Predictions of a model fitted to DFT for possibly hypothetical materials (not simulated directly):

1. Rh$_2$Sn in contact with Si(001), with H segregated at the interface: ML-r2SCAN with HSE06 band edges (remark: this method failed a lab check) electron barrier 0.66 eV
2. Ag(001)/C-terminated MoC(0001) interface: ML-r2SCAN+rVV10 (remark: this method failed a lab check) work of separation 2.71 J/m²
3. Fe-B-Nb-Zr glass (32 at.% B, 12 at.% Nb and 6 at.% Zr, balance Fe): ML-DFT (r2SCAN) (remark: a learned potential made the glass; the modulus is about 15% above a fully relaxed glass's) Young's modulus 188 GPa
4. strontium germanide Sr$_2$Ge (space group P-62m), (10-11) surface plane: ML-DFT (r2SCAN) surface energy 0.62 J/m²